R-3m Ba3As2O8(01-12) on P42/mcm AgTaF6(102)
functional: ML-r2SCAN+rVV10
d$_{min}$ (film–substrate): 2.1 angstrom

cubic CsBr(110)/orthorhombic Co$_{2}$Si(001) stack
functional: ML-r2SCAN+rVV10
d$_{min}$ (film–substrate): 2.5 angstrom

Fm-3m HoS(100) on R-3 La4Ti3O12(10-14)
functional: ML-r2SCAN+rVV10
d$_{min}$ (film–substrate): 2.1 angstrom

cubic LaPd$_{3}$(110)/cubic Si(100) stack
functional: ML-r2SCAN+rVV10
d$_{min}$ (film–substrate): 2.3 angstrom

tetragonal ZnF$_{2}$(101)/orthorhombic Pd$_{3}$S(001) stack
functional: ML-r2SCAN+rVV10
d$_{min}$ (film–substrate): 2.2 angstrom

hexagonal YGa$_{2}$(10-11)/tetragonal MgAs$_{4}$(100) stack, fit 2
functional: ML-r2SCAN+rVV10
d$_{min}$ (film–substrate): 2.4 angstrom

hexagonal Mg(10-11)/trigonal HfS$_{2}$(0001) stack
functional: ML-r2SCAN+rVV10
d$_{min}$ (film–substrate): 2.5 angstrom

orthorhombic Nb$_{2}$C(100)/cubic Ca$_{2}$Ta$_{2}$O$_{7}$(110) stack
functional: ML-r2SCAN+rVV10
d$_{min}$ (film–substrate): 2.0 angstrom

Pm-3m NbIr3(100) on I41/amd ThCl4(001), fit 2
functional: ML-r2SCAN+rVV10
d$_{min}$ (film–substrate): 2.5 angstrom

orthorhombic BaAu$_{2}$P$_{4}$(001)/hexagonal Os(10-10) stack
functional: ML-r2SCAN+rVV10
d$_{min}$ (film–substrate): 2.3 angstrom

4H SiC(11-20) on P3121 Se(10-10)
functional: ML-r2SCAN+rVV10
d$_{min}$ (film–substrate): 1.9 angstrom

cubic InP(100)/hexagonal MoSe$_{2}$(0001) stack
functional: ML-r2SCAN+rVV10
d$_{min}$ (film–substrate): 3.1 angstrom